A fitted model's guesses for possibly hypothetical materials.

ML-r2SCAN gives amorphous Al46B45Zr9 oxide (remark: a learned potential made the glass) a static dielectric constant of 7.17.

ML-r2SCAN predicts that a-Pb22.5Bi13.6Te4.2W2.1O57.6 (remark: a learned potential made the glass) has a static dielectric constant of 20.6.

ML-r2SCAN gives a-Hf–Al–Mg–O–N (19.1 at.% Hf, 15.3 at.% Al, 3 at.% Mg, 59.5 at.% O and 3.1 at.% N) (remark: a learned potential made the glass) a static dielectric constant of 14.8.

ML-r2SCAN predicts that a-Zr29.8Ba5.3O64.9 (remark: a learned potential made the glass) has a static dielectric constant of 21.4.